Compound & Symmetry & Functional & m$_h$ [m₀] \\
\hline
Y$_3$Al$_6$Bi$_7$O$_{24}$ & Amm2 & ML-r²SCAN & 2.26 \\
Lu$_8$O$_{11}$ & P1 & ML-r²SCAN & 2.36 \\